Estimates, from a fitted model

For each compound: ML-estimated Debye temperature Θ_D [K]; ML-estimated ΔH_f [eV/atom]; ML-estimated bulk modulus B [GPa]; ML-estimated elastic modulus [GPa]; ML-estimated thermal conductivity [W/(m K)]
Sm₂Dy₃Te₅ is 183, -1.7, 54, 62, 9
Nb₄VAuCl₈ is 212, -1.3, 41.1, 48, 0.9
Na₀.₂₇Ca₀.₇₃Cu₃Ru₄O₁₂ is 520, -1.2, 228, 210, 5.8
LaCrSi₃ is 366, -0.54, 99, 160, 5.7
YBiS₂O is 238, -1.8, 71, 90, 2.0
MgPt is 297, -0.8, 134, 150, 170
NbSn is 304, -0.25, 123, 170, 10
Nb₇BRuAu₃ is 291, -0.23, 215, 220, 10
LiLaO₂ is 406, -3.1, 101, 130, 2.9
LiGa0.1In0.9Te2 is 177, -0.69, 28.0, 29, 2.6
Ca₂HC₃N is 401, -0.45, 58, 61, 5.3
ErLaAu₂ is 163, -0.8, 79, 66, 16
RbAl₀.₉₈Sn₀.₀₂ is 159, -0.03, 13.0, 15, 3.4
AgAs₃S₂O₁₂ is 288, -1.3, 41.2, 49, 1.7
Pb₀.₂₉Bi₀.₇₁ is 107, -0.02, 38.2, 31, 9
Ce6Mn23 is 283, -0.15, 82, 110, 3.9